Machine-learning estimates, not calculations

crystal & space group & system & method & remark & (1+/1−) CTL below the CBM [eV] \\
\hline
HfO2 & Pca21 & Ta on Hf's site next to interstitial C & ML-estimated HSE06 & shallow levels aren't counted & 2.65 \\